Pnma SrNbO3(100) on P4/nmm BiOCl(001) by ML-r2SCAN+rVV10 with HSE06 band edges (remark: this method failed a lab check) → n-type barrier height -0.56 eV
rock-salt KF(100)/rhombohedral RbHoO$_2$(10$\bar{1}$4) junction by ML-r2SCAN+rVV10 with HSE06 band edges (remark: 4f levels left out) → valence band discontinuity ΔE$_v$ (positive if higher in the film) -3.62 eV
amorphous Sb59Si16Se20S5 by ML-r2SCAN+rVV10 (remark: a learned potential made the glass) → formation energy per atom (E$_{form}$) -0.02 eV/atom
Hf$_3$Ir [Immm, no. 71], neutral vacant Hf site, hafnium chemical potential at its upper limit by ML-r2SCAN → E$_{form}$ 2.39 eV
Bi$_6$SiS$_{10}$ [P1, no. 1] by ML-r2SCAN+rVV10 → estimated energy gap 0.81 eV
orthorhombic AlGaN$_2$(100) [wurtzite (11-20)] with a fcc Ag(111) overlayer by ML-r2SCAN+rVV10 with HSE06 band edges (remark: this method failed a lab check) → n-type barrier height 2.02 eV
Ga$_2$FeBe$_3$ [P$\bar{3}$m1, no. 164] by ML-r2SCAN → free-carrier plasma frequency 4.20 eV
omega-hafnium, Ga at infinite dilution by ML-r2SCAN → enthalpy of dissolution of the solute from its elemental form -0.55 eV